Surrogate-model predictions

[ML-estimated HSE06] m-HfO2, sodium substituting for hafnium next to a tungsten atom occupying a hafnium site: complex binding energy with E_F at mid-gap = 1.73 eV
[estimated HSE06] c-Si, gold on the silicon site next to platinum on the silicon site: binding energy of the pair in charge state -2 = 1.39 eV
[ML-estimated HSE06] InGaZnO4 (P2/m), Ga on O's site next to W on In's site, an ordered alloy: binding energy of the complex formed via Ga_O(+5) + W_In(+3) → Ga_O–W_In(+8) = -2.71 eV
[estimated HSE06] cubic BN, B_i-Cu_i pair: reaction energy gain for B_i(+1) + Cu_i(+2) → B_i–Cu_i(+3) = -1.15 eV
[ML-HSE06] β-Ga2O3, single C atom replacing O adjacent to a single B atom replacing Ga: charge-neutral pair binding energy = 0.41 eV
[surrogate HSE06] bixbyite In2O3 (Ia-3), complex of a silver atom occupying an indium site and gallium replacing an indium atom: binding energy (Fermi level at the host's own trapped hole's level) = 0.15 eV
[ML-predicted HSE06] monoclinic ZrO2, vacancy of O next to interstitial Cu: energy lowering upon pairing, v_O(+2) + Cu_i(+2) → v_O–Cu_i(+4) = -0.46 eV
[ML-HSE06] 4H-SiC, substitutional Mg on the Si site as a nearest neighbour of Bi occupying one Si site: binding energy for Bi_Si(+1) + Mg_Si(-2) → Bi_Si–Mg_Si(-1) = 1.01 eV
[ML-predicted HSE06] wurtzite GaN (P63mc), single O atom replacing N and the Li_i defect side by side: Fermi-level-dependent binding energy at the conduction band's bottom = -0.33 eV
[estimated HSE06] zinc-blende InP, Sn replacing an In atom beside La replacing an In atom: Fermi-level-dependent binding energy at mid-gap = 0.03 eV
[estimated HSE06] germanium, O on Ge's site next to interstitial Na: fixed-charge binding energy (q = +1) = 0.84 eV
[ML-DFT-HSE06] wurtzite aluminium nitride (P6_3mc), vanadium interstitial adjacent to Al-site Sc: binding energy (positive if they attract) (Sc_Al(0) + vanadium_i(+3) → Sc_Al–vanadium_i(+3)) = 0.17 eV